Estimates, from a fitted model

# ML-estimated conductivity effective mass of electrons [m₀]
Mg₃Zn₄Hg₂Te₉ is 0.130
In₀.₁₇B₀.₈₃N is 0.65
Cd₁.₁₅Sc₁.₇Sn₀.₁₂₇₅Ti₀.₀₂₂₅O₄ is 0.498
Zn₂GaCoO₅ is 0.78
LiTaSe₃ is 0.58
Cd₀.₇₄Zn₀.₄₁In₁.₇Sn₀.₁₅S₄ is 0.193
Ba0.6Sr0.4Te is 0.407
Ge₀.₂₄Sn₀.₇₆S is 0.326
Cd₁.₁₅In₁.₆₇Al₀.₀₃Sn₀.₁₅O₄ is 0.220
BrSb is 0.273
Pb₀.₉₆Sn₀.₀₄S is 0.092
CsHgAs is 0.076
CsIn₅S₈ is 0.243
Rb₄PbSe₃ is 0.434
SrCd₅Sb₄ is 0.117
ZnGa₄Te₄Se₃ is 0.349
Fm-3m SbS is 0.276
Ag₂S₀.₉₇Te₀.₀₃ is 0.359
Mn₁.₁₅In₁.₇Sn₀.₁₅S₀.₁₅O₃.₈₅ is 0.292
In₅LiTe₈ is 0.158
Li₃BC₂N₄ is 1.51
AgGa₅O₈ is 0.298
SbSeCl is 0.459
AgSe is 0.287